Estimates for ideal, clean interfaces

compound; theory; remark; work of separation W_sep [J/m²]
P63/mmc TaS2(0001) on P-62m Pt2Ge(11-21); ML-r²SCAN+rVV10; -; 1.13
copper(001) coating on alumina(01−12) (corundum type); ML-r²SCAN+rVV10; this method failed a lab check: a work of adhesion's change between two substrates; 1.14
Fm-3m ThN(111) on I41/amd YSi2(103); ML-r²SCAN+rVV10; -; 2.45
yttrium fluorosulfide (10-10) on rhombohedral alumina(0001); ML-r²SCAN+rVV10; -; 0.79
P4/mmm TiAlN2(001) [rock salt (100)] on I-42d CdSnP2(100); ML-r²SCAN+rVV10; this method failed a lab check: work of separation; 1.2
Nb3B4(001) on tetragonal germanium dioxide (110); ML-r²SCAN+rVV10; this method failed a lab check: work of separation; 2.44
mercury polonide (110) on calcium bromide (110); ML-r²SCAN+rVV10; this method failed a lab check: work of separation; 0.38
neodymium phosphate (010) on calcium peroxide (001); ML-r²SCAN+rVV10; -; 0.52
Pm-3m Cu3Au(110) on Pbcn BiVO4(010); ML-r²SCAN+rVV10; this method failed a lab check: work of separation; 1.12
tantalum dioxide (101) on bismuth(0001); ML-r²SCAN+rVV10; -; 0.64
Pm-3m ScAl3(100) on Pm-3m VIr3(110); ML-r²SCAN+rVV10; -; 5.32
Na3AgO2(110) on lanthanum oxyfluoride (001); ML-r²SCAN+rVV10; -; 1.17